Surrogate-model predictions

We ran estimated HSE06 on the Si–C complex (Si_Hf–C_Hf) in m-hafnia (remark: shallow levels aren't counted) and found that its (4−/5−) level relative to the valence band maximum is 5.4 eV. When the Cl–B complex (Cl_i–B_N) in h-boron nitride is calculated with surrogate HSE06, the binding energy E_b ((B_N-Cl_i)⁰ formed from B_N⁻ + Cl_i⁺, positive if bound) is 3.57 eV. We ran ML-HSE06 on the Na–Li complex (Na_Ga–Li_Ga) in wurtzite gallium nitride in P63mc, No. 186 (remark: shallow levels aren't counted) and found that its (2−/3−) level relative to the valence band maximum is 1.69 eV. We ran surrogate HSE06 on the Zn–Ga complex (Zn_Al–Ga_O) in corundum (aluminum oxide) and found that its binding energy E_b (p-type limit, E_F = E_v, positive if bound) is 1.54 eV. When the Cu–As complex (Cu_i–As_Ge) in diamond-cubic germanium is calculated with ML-HSE06, the binding energy E_b ((As_Ge-Cu_i)⁰ formed from As_Ge⁺ + Cu_i⁺ + 2 e⁻, positive if bound) is 0.1 eV. When the F–Cu complex (F_C–Cu_C) in 4H-silicon carbide is calculated with surrogate HSE06, the binding energy E_b (n-type limit, E_F = E_c, positive if bound) is 2.21 eV. We ran ML-HSE06 on the Sn–Li complex (Sn_Ga–Li_Ga) in monoclinic IGZO in P2/m, No. 10 (an ordered alloy) and found that its binding energy E_b ((Li_Ga-Sn_Ga)⁺ formed from Li_Ga⁰ + Sn_Ga⁺, positive if bound) is 0.24 eV. We ran estimated HSE06 on interstitial vanadium neighboring substitutional Ni on the Al site in 2H-aluminum nitride (remark: shallow levels aren't counted) and found that its (0/−) level relative to the valence band maximum is 4.3 eV. When the Cl–Al complex (Cl_i–Al_Si) in diamond cubic silicon in Fd-3m, No. 227 is calculated with surrogate HSE06, the binding energy E_b ((Al_Si-Cl_i)⁰ formed from Al_Si⁻ + Cl_i⁺, positive if bound) is 1 eV. When Al on Ge's site next to interstitial Fe in rutile GeO2 in P42/mnm is calculated with surrogate HSE06 (remark: shallow levels aren't counted), the (+/0) level relative to the valence band maximum is 2.5 eV. When the Sr–Ca complex (Sr_Si–Ca_Si) in zircon-type ZrSiO4 is calculated with ML-estimated HSE06, the binding energy E_b (neutral defects, positive if bound) is -0.6 eV. When Fe migration by the interstitial mechanism in ZnO in P63mc (wurtzite, charge +2) is calculated with surrogate r2SCAN, the migration barrier is 0.67 eV. When the S–Mo complex (S_O–Mo_In) in bixbyite indium(III) oxide in Ia-3, No. 206 is calculated with surrogate HSE06 (remark: shallow levels aren't counted), the (7+/5+) level's depth below the conduction band minimum is 2.58 eV. We ran surrogate HSE06 on the Zr–Mo complex (Zr_La–Mo_Al) in rhombohedral LAO and found that its binding energy E_b ((Mo_Al-Zr_La)²⁺ formed from Mo_Al⁺ + Zr_La⁺, positive if bound) is 0.13 eV. When the Na–B complex (Na_i–B_Be) in wurtzite beryllium oxide is calculated with surrogate HSE06, the binding energy E_b (neutral defects, positive if bound) is 3.85 eV. We ran ML-HSE06 on the Mn–Cu complex (Mn_i–Cu_Mg) in cubic magnesium oxide in Fm-3m, No. 225 (remark: shallow levels aren't counted) and found that its (+/0) level relative to the valence band maximum is 3.65 eV. We ran ML-HSE06 on the K–vacancy complex (K_i–V_O) in β-gallium(III) oxide in C2/m, No. 12 and found that its binding energy E_b (n-type limit, E_F = E_c, positive if bound) is 0.22 eV. We ran ML-HSE06 on the Ni–N complex (Ni_i–N_i) in zinc-blende indium phosphide in F-43m, No. 216 and found that its binding energy E_b (neutral defects, positive if bound) is 0.63 eV. When the Na–Cu complex (Na_i–Cu_i) in quartz (silica) in P3221, No. 154 is calculated with ML-estimated HSE06, the binding energy E_b ((Cu_i-Na_i)³⁺ formed from Cu_i²⁺ + Na_i⁺, positive if bound) is -1.44 eV. We ran surrogate HSE06 on the P–Fe complex (P_Sc–Fe_Sc) in cubic scandia and found that its binding energy E_b (E_F = E_v + E_g/2, positive if bound) is 0.59 eV. When Sc on Ga's site next to Sc on Ga's site in zinc-blende GaP in F-43m is calculated with ML-HSE06, the binding energy E_b (neutral defects, positive if bound) is 0.02 eV. We ran surrogate HSE06 on Cl on O's site next to In on Y's site in cubic Y2O3 in Ia-3 (remark: shallow levels aren't counted) and found that its (3+/+) level's depth below the conduction band minimum is 5.42 eV. When the Si–Cl complex (Si_As–Cl_As) in zinc-blende gallium arsenide is calculated with ML-estimated HSE06, the binding energy E_b ((Cl_As-Si_As)⁻ formed from Cl_As⁰ + Si_As⁻, positive if bound) is 0.17 eV. We ran surrogate r2SCAN on Ag_i migration in diamond-cubic carbon (q = -1) and found that its migration barrier is 5.07 eV.